{"formula": "Na1 Nb3 S8(011) slab", "sg": "No. 72", "xc": "an ML model of the study of adsorption in HSE06+D4 (starting from r²SCAN's structures)", "adsorption energy E_ads of CO calculated using HSE06 with the D4 dispersion correction [eV]": -0.56}
{"formula": "Mo3 N2(0001) slab", "sg": "No. 166", "xc": "ML-RPBE", "ΔE_OH* (RPBE) [eV]": -0.56}
{"formula": "Fe9 Sc2 Zr1(10-17) slab", "sg": "No. 166", "xc": "an ML model of the study of adsorption in HSE06 (starting from r²SCAN+rVV10's structures)", "HSE06 adsorption energy of O [eV]": -2.39}
{"formula": "Ag3 Ba4 Ga1(113) slab", "sg": "No. 25", "xc": "ML-r2SCAN meta-GGA", "r2SCAN-calculated sulfur adsorption energy ΔE_S [eV]": -2.84}
{"formula": "K1 Na7 O48 Si16 Y8(110) slab", "sg": "No. 15", "xc": "ML-RPBE", "E_ads(C) from RPBE [eV]": 4.45}
{"formula": "NiPt2InY2", "sg": "P63/mmc", "case": "(10-10) surface", "xc": "an ML model of the study of adsorption in HSE06+D4 (starting from r²SCAN's structures)", "adsorption energy E_ads of HCOO calculated using HSE06 with the D4 dispersion correction [eV]": -3.43}
{"formula": "C1 Ga1 Mo2(10-10) slab", "sg": "No. 194", "xc": "ML-RPBE", "E_ads(N) from RPBE [eV]": -0.45}
{"formula": "Ni7Zn6C2", "sg": "Fd-3m", "case": "(110) surface", "xc": "an ML model of the study of adsorption in HSE06 (starting from r²SCAN's structures)", "HSE06 adsorption energy of H [eV]": -0.78}
{"formula": "Pt1 Si1 U1(012) slab", "sg": "No. 11", "xc": "ML-r2SCAN meta-GGA", "ΔE_CH3* (r2SCAN) [eV]": 0.09}
{"formula": "B1 Nb1 Pt1(010) slab", "sg": "No. 63", "xc": "ML-RPBE", "E_ads(H) from RPBE [eV]": -0.36}
{"formula": "nickel digermanide(103) slab", "sg": "No. 140", "xc": "ML-RPBE", "E_ads(O) from RPBE [eV]": 0.53}
{"formula": "As1 Cu1 S1(110) slab", "sg": "No. 62", "xc": "an ML model of the study of adsorption in HSE06 (starting from r²SCAN+rVV10's structures)", "energy of adsorption of CO from the Heyd–Scuseria–Ernzerhof (HSE06) functional [eV]": -0.55}
{"formula": "Nb5HfC4", "sg": "C2/m", "case": "(20-1) surface", "xc": "ML-BEEF-vdW, on RPBE's structures", "O adsorption energy (BEEF-vdW) [eV]": -2.76}
{"formula": "Ca5 Mg1 Pd6(001) slab", "sg": "No. 71", "xc": "an ML model of the study of adsorption in HSE06 (starting from r²SCAN's structures)", "HSE06 adsorption energy of N [eV]": 0.57}
{"formula": "Co3 Cu1 Pt4(111) slab", "sg": "No. 123", "xc": "ML-r2SCAN meta-GGA", "r2SCAN-calculated fluorine adsorption energy ΔE_F [eV]": -0.49}
{"formula": "Cd1 Cu1 O4 Ti1(103) slab", "sg": "No. 74", "xc": "an ML model of the study of adsorption in HSE06+D4 (starting from r²SCAN's structures)", "adsorption energy E_ads of OH calculated using HSE06 with the D4 dispersion correction [eV]": 0.71}
{"formula": "Ag5 Au6 Cd12 Hg2 Rh2(001) slab", "sg": "No. 65", "xc": "ML-RPBE", "E_ads(O) from RPBE [eV]": 2.20}
{"formula": "Hf1 N1 Ta2(001) slab", "sg": "No. 129", "xc": "ML-RPBE", "ΔE_CO* (RPBE) [eV]": -0.74}
{"formula": "Cu1 In1 Sn1(10-12) slab", "sg": "No. 186", "xc": "ML-RPBE", "E_ads(O) from RPBE [eV]": 0.69}
{"formula": "Fe1 O6 Ta1 Ti1(331) slab", "sg": "No. 43", "xc": "ML-r2SCAN meta-GGA", "r2SCAN-calculated hydrogen adsorption energy ΔE_H [eV]": -0.83}
{"formula": "B4 Mg1 N2 O1 Sc4(02-21) slab", "sg": "No. 160", "xc": "ML-RPBE", "ΔE_OH* (RPBE) [eV]": -2.01}
{"formula": "Li1 Mg2 Te1(110) slab", "sg": "No. 225", "xc": "an ML model of the study of adsorption in HSE06 (starting from r²SCAN's structures)", "HSE06 adsorption energy of H [eV]": -0.39}
{"formula": "Ca1 Pt1(110) slab", "sg": "No. 198", "xc": "ML-BEEF-vdW, on RPBE's structures", "O adsorption energy (BEEF-vdW) [eV]": -0.91}
{"formula": "Cr3 Mn1 Te8(20-1) slab", "sg": "No. 12", "xc": "ML-RPBE", "ΔE_CO* (RPBE) [eV]": -0.25}
{"formula": "In1 Ir1 Ti1(100) slab", "sg": "No. 12", "xc": "ML-RPBE", "ΔE_CH3* (RPBE) [eV]": 0.75}
{"formula": "Cu3 Ge5 Sr2(101) slab", "sg": "No. 72", "xc": "ML-RPBE", "ΔE_COOH* (RPBE) [eV]": -0.66}
{"formula": "C2 Li2 Sc1 Y1(100) slab", "sg": "No. 216", "xc": "ML-r2SCAN meta-GGA", "r2SCAN-calculated carbon adsorption energy ΔE_C [eV]": 1.61}
{"formula": "Hf5 Si3(101) slab", "sg": "No. 62", "xc": "ML-RPBE", "E_ads(O) from RPBE [eV]": -3.17}
{"formula": "Co1 Ge2 Y2(10-2) slab", "sg": "No. 12", "xc": "an ML model of the study of adsorption in HSE06 (starting from r²SCAN's structures)", "HSE06 adsorption energy of H [eV]": -0.78}
{"formula": "Al2 B3 Co10 Fe6 La5 Mo4(001) slab", "sg": "No. 123", "xc": "ML-RPBE", "ΔE_COOH* (RPBE) [eV]": -1.69}
{"formula": "Li2 Pa1 S3(20-1) slab", "sg": "No. 12", "xc": "ML-RPBE", "E_ads(S) from RPBE [eV]": -0.56}
{"formula": "Bi3 Cu1 Pd12(001) slab", "sg": "No. 123", "xc": "ML-RPBE", "E_ads(O) from RPBE [eV]": 1.44}